According to ML-r²SCAN, tetragonal intermetallic Ba₂ScPt₄Ga₃ in P4̄m2 has an unscreened intraband plasma energy of 3.66 eV. According to ML-r²SCAN, La6Y4Sn5Ge20Au15 in R3 has an unscreened intraband plasma energy of 2.49 eV. According to ML-r²SCAN, tetragonal platinum zinc germanide (Pt₅ZnGe) in P4/mmm has an unscreened intraband plasma energy of 5.45 eV. According to ML-r2SCAN+rVV10, orthorhombic vanadium telluride (V₂Te) in Cmm2 has an unscreened intraband plasma energy of 1.55 eV. According to ML-r²SCAN, orthorhombic intermetallic CaIn₅Ga₇ in Imm2 has an unscreened intraband plasma energy of 5.96 eV. At the ML-r²SCAN level, tetragonal intermetallic Y₄Mg₃Pt in P4/mmm shows an unscreened intraband plasma energy of 3.32 eV. At the ML-r²SCAN level, tetragonal intermetallic Sr₂LaPd₂ in P4/mbm shows an unscreened intraband plasma energy of 2.49 eV. According to ML-r²SCAN, tetragonal ordered Sr₂.₅Ca₄.₅La₂Au in P4̄m2 has an unscreened intraband plasma energy of 1.68 eV.